A native Ge interstitial in CaGeO3 in C2/c (at the allowed chemical potentials that minimize its formation energy) was studied in ML-r2SCAN with HSE06 band edges (remark: further charges may be stable), where its formation energy with Fermi level in mid gap equals 1.96 eV.
A substitutional La impurity at the Ca site in perovskite HfCaS3 (at the allowed chemical potentials that minimize its formation energy) was studied in ML-r2SCAN with HSE06 band edges (remark: further charges may be stable), where its formation energy with Fermi level in mid gap equals -0.95 eV.